Estimates, from a fitted model

ML-estimated thermal conductivity [W/m·K]
NaC10ClF14 = 1.45
Li3Nd3Bi8Se6S12 = 0.64
Zn2Ge = 21.4
InP2F9 = 1.40
Ca5In2As6 = 1.47
KNdTi2O6 = 2.39
AgIn5S7.8Se0.2 = 2.39
PCl5 = 1.23
AsMgSe3 = 1.87
Ti2CuCl10 = 1.01
Na4Gd2Mo4SO20 = 1.80
Sr2CoBi2RuO10 = 1.31
NiSiN2 (Pna21) = 21.7
SnTeSe = 1.59
CdBiSCl2 = 0.60
KNaH2WO5 = 1.29
ScRuSb = 14.1
K3GaAs2 = 1.29
BaCaSbCl = 1.23
AgBr0.9F0.1 = 0.483
Sr0.15Hg0.85F2 = 0.90
Li5Cr3Sb2W6O30 = 2.71
Li2GdLuF8 = 3.58
CoPSe3 = 5.2
RbTbTe2 = 1.52
Be2Ge0.47Si0.53 = 23.6
Cd2SnS4 = 1.44
Sm3Ga5S12 = 1.52
Cs2KLiY4F16 = 1.67
CeFe4N12 (Im-3) = 13.4
B7Pb = 26.4
ZnTeN = 6.0